# Approximate values from a learned model for possibly hypothetical materials (not first-principles results)

formula  symmetry  functional  average lattice thermal conductivity κL at 300 K without isotope scattering (Boltzmann transport equation, r2SCAN) [W m-1 K-1]
AlGa2Sb3  P6_3mc  ML-r²SCAN  33
Zn8Si3SnGe4As16  P2_1/c  ML-r2SCAN+rVV10  12